Surrogate-model predictions

Task: estimate the ML-estimated r2SCAN result for Cr on C moving with a neighbouring V_C, q = 0 in SiC (3C).
Answer: activation energy for migration 5.43 eV